Machine-learning estimates, not calculations

- zinc-blende GaP, nearest-neighbour pair of Be occupying one Ga site and Br at a site normally held by P: surrogate HSE06 (remark: shallow levels aren't counted) transition level for +1/0 relative to the VBM 1.89 eV
- Hf0.5Zr0.5O2 in hafnia's polar orthorhombic form, with Hf and Zr in alternate (001) planes, Ge on the Zr sublattice next to an empty Hf lattice site: ML-HSE06 (remark: shallow levels aren't counted) location of ε(-2/-4) above the valence band edge 1.9 eV
- 3C-SiC, B_C-Sn_C pair: ML-estimated HSE06 binding energy (positive if they attract) (B_C(0) + Sn_C(+1) → B_C–Sn_C(+1)) 1.48 eV
- monoclinic ZrO2, C substituting for Zr adjacent to the S-on-O substitution: ML-HSE06 (remark: shallow levels aren't counted) ε(+2/0) referenced to the valence band edge 2.15 eV
- wurtzite aluminum nitride, interstitial vanadium diffusion, net charge 0: ML-predicted HSE06 migration barrier 2 eV
- Y2O3, W atom at an interstitial site in charge state +3, bixbyite: surrogate HSE06 migration energy 2.15 eV
- CaF2 (Fm-3m), Zr atom at an interstitial site in charge state +2, fluorite-type: surrogate HSE06 hopping barrier for long-range diffusion 2 eV
- anatase TiO2, Ge on Ti's site next to Mo on Ti's site: ML-estimated HSE06 pair binding energy (Ge_Ti(0) + Mo_Ti(+2) → Ge_Ti–Mo_Ti(+2)) 0.1 eV
- 2H-MoS2 (P63/mmc), Ti_Mo-Ni_i pair: ML-predicted HSE06 fixed-charge binding energy (q = 0) 0.88 eV
- zinc-blende SiGe (F-43m), one C atom in place of a host Si atom immediately neighbouring Mn at a site normally held by Si, an ordered alloy: ML-HSE06 binding energy of the pair in charge state 0 0.17 eV
- rutile SnO2, vacancy left by a missing O atom immediately neighbouring Zr on the Sn sublattice: ML-estimated HSE06 neutral-state association energy -0.25 eV
- YF3, interstitially diffusing Cu, q = +1, orthorhombic: surrogate r2SCAN migration barrier 1.09 eV
- α-Al2O3, Ba replacing an Al atom next to C substituting for O: ML-predicted HSE06 binding energy (positive if they attract) (Ba_Al(-1) + C_O(-1) → Ba_Al–C_O(-2)) -0.48 eV
- β-Ga2O3 (C2/m), extra F atom between lattice sites directly beside the Al-on-Ga substitution: estimated HSE06 binding energy (positive if they attract) (Fermi level at the host's own trapped hole's level) 0.13 eV
- wurtzite ZnO, nearest-neighbor pair of a beryllium atom occupying a zinc site and an Ag_Zn substitution: surrogate HSE06 fixed-charge binding energy for Ag_Zn(-1) + Be_Zn(0) → Ag_Zn–Be_Zn(-1) 0.2 eV
- zinc-blende GaAs, niobium atom occupying a gallium site paired with a Zn_Ga substitution: surrogate HSE06 pair binding energy at total charge -1 0.05 eV
- rutile GeO2, complex of substitutional Se on the O sublattice and an extra, interstitial Ge atom: ML-predicted HSE06 (remark: shallow levels aren't counted) ε(+2/0) referenced to the valence band edge 3.62 eV
- monoclinic HfO2 (P21/c), vacancy of Hf next to a vacancy of Hf: estimated HSE06 (remark: shallow levels aren't counted) transition level above valence band (0/-2) 1.73 eV
- rhombohedral LaAlO3, interstitial Fe atoms [+3]: surrogate HSE06 migration barrier 2.03 eV
- β-Si3N4, Mg atom occupying a Si site beside a C_Si substitution: estimated HSE06 binding energy (attraction positive) for C_Si(+1) + Mg_Si(0) → C_Si–Mg_Si(+1) 1.54 eV
- zinc-blende InP (F-43m), complex of a single Ga atom replacing P and an empty P lattice site at nearest-neighbour separation: surrogate HSE06 reaction energy gain for Ga_P(-1) + v_P(+1) → Ga_P–v_P(0) 0.76 eV
- diamond (C), nearest-neighbor pair of an extra, interstitial sodium atom and silicon on the carbon site: ML-predicted HSE06 binding energy of the pair in charge state +1 -0.18 eV
- rock-salt MgO, nearest-neighbour configuration of the O monovacancy and the Mg monovacancy: ML-estimated HSE06 neutral-state association energy 7.04 eV
- hexagonal La2O3, complex of the Al_La substitutional defect and a single Ag atom replacing La at nearest-neighbour separation: ML-HSE06 stabilization energy of the pair in Ag_La(0) + Al_La(0) → Ag_La–Al_La(0) 0.49 eV